rhombohedral Ga3AsSe6 (R3m); ML-r2SCAN+rVV10 (remark: without LO-TO splitting); highest zone-center phonon frequency 305 cm⁻¹
orthorhombic LiPdF3 (Immm); ML-r²SCAN (remark: without LO-TO splitting); highest zone-center phonon frequency 538 cm⁻¹
rhombohedral LuPrO3 (R3c); ML-HSE (remark: without LO-TO splitting); highest zone-center phonon frequency 632 cm⁻¹
monoclinic Rb6Te3S2O (C2/c); ML-r2SCAN+rVV10 (remark: without LO-TO splitting); highest zone-center phonon frequency 654 cm⁻¹
rhombohedral VGe2Ni (R-3m); ML-r²SCAN (remark: without LO-TO splitting); highest zone-center phonon frequency 299 cm⁻¹
rhombohedral NiSi(AlO3)2 (R-3); ML-r2SCAN+U (remark: without LO-TO splitting); highest zone-center phonon frequency 816 cm⁻¹
ZnCrMg2 (Pna21); ML-r²SCAN (remark: without LO-TO splitting); highest zone-center phonon frequency 297 cm⁻¹
trigonal WAsPSe2 (P3m1); ML-HSE06+D3 (remark: without LO-TO splitting); highest zone-center phonon frequency 462 cm⁻¹
rhombohedral Zn3(BO3)2 (R3c); ML-r²SCAN (remark: without LO-TO splitting); highest zone-center phonon frequency 1315 cm⁻¹
Sn2P3O8 (C2/m); ML-r2SCAN+U (remark: without LO-TO splitting); highest zone-center phonon frequency 1156 cm⁻¹
Na5Al3F14 (P4/mnc); ML-r²SCAN (remark: without LO-TO splitting); highest zone-center phonon frequency 730 cm⁻¹
trigonal BaCa2As2 (P-3m1); ML-r2SCAN+rVV10 (remark: without LO-TO splitting); highest zone-center phonon frequency 209 cm⁻¹
tetragonal ZrSc3Si6Ru7 (P4mm); ML-r²SCAN (remark: without LO-TO splitting); highest zone-center phonon frequency 424 cm⁻¹
ZnCo2O4 (P4122); ML-r²SCAN (remark: without LO-TO splitting); highest zone-center phonon frequency 683 cm⁻¹
trigonal Ba3Ti6S12N2 (P-3); ML-r²SCAN (remark: without LO-TO splitting); highest zone-center phonon frequency 736 cm⁻¹
GaSi6Ni8Ge (Pm); ML-r²SCAN (remark: without LO-TO splitting); highest zone-center phonon frequency 409 cm⁻¹
ZnFeBiH3O6 (P21212); ML-r²SCAN (remark: without LO-TO splitting); highest zone-center phonon frequency 3417 cm⁻¹
LaMnGaO5 (Pbam); ML-r2SCAN+U (remark: without LO-TO splitting); highest zone-center phonon frequency 741 cm⁻¹
orthorhombic MnCr2Ge3S12 (Pmmm); ML-r2SCAN+rVV10 (remark: without LO-TO splitting); highest zone-center phonon frequency 411 cm⁻¹
orthorhombic PoO(SeO3) (Ima2); ML-r2SCAN+U (remark: without LO-TO splitting); highest zone-center phonon frequency 807 cm⁻¹
orthorhombic SiPF7 (Pmn21); ML-r²SCAN (remark: without LO-TO splitting); highest zone-center phonon frequency 995 cm⁻¹
orthorhombic Hf2Te3S (Pmn21); ML-r2SCAN+rVV10 (remark: without LO-TO splitting); highest zone-center phonon frequency 284 cm⁻¹
tetragonal La2Pd2RuSeS2 (P4mm); ML-r²SCAN (remark: without LO-TO splitting); highest zone-center phonon frequency 306 cm⁻¹
monoclinic KMn(CN)3 (P21/c); ML-r²SCAN (remark: without LO-TO splitting); highest zone-center phonon frequency 2208 cm⁻¹